{"formula": "Si₀.₇₃Ti₀.₂₇OxNy glass (N/(N+O) = 0.32)", "xc": "an ML model of a learned potential", "volumetric mass density [g cm⁻³]": 2.89}
{"formula": "amorphous Mg59Al28As13 oxide", "xc": "an ML model of a learned potential", "volumetric mass density [g cm⁻³]": 3.12}
{"formula": "Si₀.₈₆Y₀.₁₄OxNy glass (N/(N+O) = 0.17)", "xc": "an ML model of a learned potential", "volumetric mass density [g cm⁻³]": 2.79}
{"formula": "Al₀.₆Mg₀.₃₇Si₀.₀₃O₁.₃₃ glass", "xc": "an ML model of a learned potential", "volumetric mass density [g cm⁻³]": 2.85}
{"formula": "Ga₁₈Ge₁₉Se₁₇Te₄₆ glass", "xc": "an ML model of a learned potential", "volumetric mass density [g cm⁻³]": 5.10}
{"formula": "amorphous Ge47Si16S37", "xc": "an ML model of a learned potential", "volumetric mass density [g cm⁻³]": 3.27}
{"formula": "amorphous As28Sb28Te44", "xc": "an ML model of a learned potential", "volumetric mass density [g cm⁻³]": 5.78}
{"formula": "amorphous Sr73As27 oxynitride with 25% N", "xc": "an ML model of a learned potential", "volumetric mass density [g cm⁻³]": 4.33}
{"formula": "Ga₁₇Ge₂₈S₁₁Sb₅Te₃₉ glass", "xc": "an ML model of a learned potential", "volumetric mass density [g cm⁻³]": 5.07}
{"formula": "Ge₂₃S₁₈Sb₄Te₅₅ glass", "xc": "an ML model of a learned potential", "volumetric mass density [g cm⁻³]": 4.84}
{"formula": "Si₀.₈₂Y₀.₁₃Sc₀.₀₅OxNy glass (N/(N+O) = 0.32)", "xc": "an ML model of a learned potential", "volumetric mass density [g cm⁻³]": 2.99}
{"formula": "Ga₀.₇₅Ta₀.₂₅OxNy glass (N/(N+O) = 0.33)", "xc": "an ML model of a learned potential", "volumetric mass density [g cm⁻³]": 5.55}
{"formula": "As₃Ga₁₃Ge₃₆Te₄₈ glass", "xc": "an ML model of a learned potential", "volumetric mass density [g cm⁻³]": 5.27}
{"formula": "amorphous Ge19Sb21S32Te28", "xc": "an ML model of a learned potential", "volumetric mass density [g cm⁻³]": 4.59}
{"formula": "amorphous As81Al17Sr2 oxide", "xc": "an ML model of a learned potential", "volumetric mass density [g cm⁻³]": 3.40}
{"formula": "Si₀.₄₅Al₀.₄₂Y₀.₁₃OxNy glass (N/(N+O) = 0.33)", "xc": "an ML model of a learned potential", "volumetric mass density [g cm⁻³]": 3.19}